Machine-learning estimates, not calculations

Pm-3m RuAl(100) on P-3m1 Ta2C(10-10); ML-r2SCAN+rVV10; work of interfacial separation 7.09 J m⁻²
RuAs2(001) on top of 4H SiC(0001)B; ML-r2SCAN+rVV10; work of interfacial separation 3.36 J m⁻²
Pnma Ni2Ge(100) on I4/mmm NbGa3(112); ML-r2SCAN+rVV10; work of interfacial separation 2.76 J m⁻²
Nb3B2(110) on top of PbF4(001); ML-r2SCAN+rVV10 (remark: this method failed a lab check: work of separation); work of interfacial separation 6.51 J m⁻²
Os(0001) on rutile-structured SnO2(101); ML-r2SCAN+rVV10 (remark: this method failed a lab check: a work of adhesion's change between two substrates); work of separation (WoS) 2.5 J m⁻²
P4/mmm SrNb4O6(001) on P42/mnm CoF2(100); ML-r2SCAN+rVV10 (remark: this method failed a lab check: work of separation); work of interfacial separation 1.38 J m⁻²
P-4m2 AlInAs2(100) [zincblende (110)] on Pm-3m BaSnO3(110); ML-r2SCAN+rVV10; work of interfacial separation 1.92 J m⁻²
Pm-3m ScRh3(111) on R-3 CaSnO3(0001); ML-r2SCAN+rVV10 (remark: this method failed a lab check: work of separation); work of interfacial separation 1.33 J m⁻²
Sc2C(0001) on top of cubic GaN(110); ML-r2SCAN+rVV10 (remark: this method failed a lab check: work of separation); work of interfacial separation 3.07 J m⁻²
InN(10-10) on top of CaGeN2(110); ML-r2SCAN+rVV10; work of interfacial separation 1.25 J m⁻²
YRh2(110) on top of Zn3Mo2O9(001); ML-r2SCAN+rVV10 (remark: this method failed a lab check: work of separation); work of interfacial separation 2.26 J m⁻²
YPt2(100) on top of ZrSi2(001); ML-r2SCAN+rVV10; work of interfacial separation 3.05 J m⁻²
PtAl(111) on top of AuSn(0001); ML-r2SCAN+rVV10; work of interfacial separation 2.51 J m⁻²
Cmcm ZrSi2(001) on R-3m PtCoO2(0001); ML-r2SCAN+rVV10; work of interfacial separation 6.06 J m⁻²
P-3m1 ZrTe2(0001) on Pmmn Cu3Al(100); ML-r2SCAN+rVV10; work of interfacial separation 0.86 J m⁻²
Fd-3m HfMo2(100) on Pnma BaCO3(101); ML-r2SCAN+rVV10 (remark: this method failed a lab check: work of separation); work of interfacial separation 1.29 J m⁻²
cubic C(100) on top of Sr3GeO(010); ML-r2SCAN+rVV10; work of interfacial separation 1.46 J m⁻²
Cs2GeF6(111) on top of rhombohedral InSe(0001); ML-r2SCAN+rVV10; work of interfacial separation 0.17 J m⁻²
Os(0001) on top of Nb2C(100); ML-r2SCAN+rVV10; work of interfacial separation 4.08 J m⁻²
P21/c Ba2Bi2O5(100) on Pmn21 Cu3PSe4(010); ML-r2SCAN+rVV10; work of interfacial separation 0.55 J m⁻²
CuZn(110) on Si3N4(10−10) (α-silicon nitride type); ML-r2SCAN+rVV10 (remark: this method failed its lab check); work of separation (WoS) 2.1 J m⁻²
Fm-3m Al(100) on Fm-3m Ag(110); ML-r2SCAN+rVV10; work of interfacial separation 2.03 J m⁻²
In(001) on top of BaPd(010); ML-r2SCAN+rVV10; work of interfacial separation 1.32 J m⁻²
Sn(100) on B-ended Mo2B(001) (CuAl2 structure); ML-r2SCAN+rVV10 (remark: this method has passed no lab check, and failed one on pairs that react); work of separation (WoS) 1.87 J m⁻²